Estimates, from a fitted model

# ML-estimated band gap [eV]; ML-estimated bulk modulus [GPa]
Ca3SrSn2O6 (No. 164), 2.86, 63
Rb2ScAgCl6, 4.33, 26
AlZnSbO, 0.94, 68
Tl0.28In0.8Sn0.72Se2, 1.19, 34
SmBiS3, 1.07, 62
K2Si0.99Hf0.01F6, 9.53, 21
Tl2Pb3Te4, 0.42, 25
Cd0.5Mg0.5GeAs2, 1.12, 66
NaCeCoWO6 (No. 4), 1.98, 130
Cd0.4Zn0.6I2, 3.79, 15
RbSm9(Cd2Se9)2, 1.91, 55
K(SnTe2)2, 0.85, 17
SnH5CI2.64Br0.36N2, 1.64, 10
AgPbPS4, 2.25, 31
K3Ti2AsS11, 1.81, 22
BaY2Si3S10, 3.28, 43